# Machine-learning estimates for known or invented materials (not simulated directly)

Si₀.₇₂B₀.₂₃Sr₀.₀₅O₀.₆₃N₀.₈ glass | ML-r2SCAN+rVV10 (remark: a learned potential made the glass) | density 2.68 g/cm³
Al₂O₃-La₂O₃-SnO₂ glass (molar ratio 71.7:17:11.3) | ML-r2SCAN+rVV10 (remark: a learned potential made the glass) | density 4.15 g/cm³
amorphous S48Bi31Hf21 oxide | ML-r2SCAN+rVV10 (remark: a learned potential made the glass) | density 5.76 g/cm³
TiO₂-Bi₂O₃ glass (molar ratio 79.5:20.5) | ML-r2SCAN+rVV10 (remark: a learned potential made the glass) | density 5.94 g/cm³
SnO₂-In₂O₃-SiO₂ glass (molar ratio 64.3:19:16.7) | ML-r2SCAN+rVV10 (remark: a learned potential made the glass) | density 6.12 g/cm³
TiO₂-ZrO₂-Nb₂O₅ glass (molar ratio 71.5:24.9:3.6) | ML-r2SCAN+rVV10 (remark: a learned potential made the glass) | density 4.42 g/cm³
amorphous Ca61Si21Y18 oxide | ML-r2SCAN+rVV10 (remark: a learned potential made the glass) | density 3.36 g/cm³
SiO₂-ZrO₂-Y₂O₃ glass (molar ratio 58.9:30:11.1) | ML-r2SCAN+rVV10 (remark: a learned potential made the glass) | density 3.75 g/cm³